Estimates, from a fitted model

For each compound: ML-estimated hardness [GPa]; ML-estimated shear modulus [GPa]; ML-estimated thermal conductivity [W/(m K)]
Cu$_{0.05}$As$_{1.3}$Nb$_{0.6}$Te$_{2.9}$ (space group C2/m) 1.90 22 1.10
MgGeBi 1.82 19 9.2
IrC$_{10}$ 28.1 120 47.7
BaZn3Ti4O12 8.5 79 2.09
HoB$_5$InF$_5$ 6.3 29 7.3
LaLiO$_2$ 5.2 52 2.91
CoNbC$_2$ 15.8 150 21.5
Ge$_{12}$Os$_{19}$ 9.5 90 7.8
Se2H 0.90 7.8 1.75
Re$_2$O 13.5 150 28.9
ZnGa$_2$GeS$_{1.8}$Se$_{4.2}$ 4.00 23 1.48
Ti2AsC 8.7 110 18.1
TaSi 13.7 110 25.3
Pt$_{0.99}$Pd$_{0.08}$Se$_{1.25}$S$_{0.75}$ 1.81 30 8.1
VTiTaZrHf 3.66 36 13.4
PrSrNaSe$_3$ 1.68 24 1.60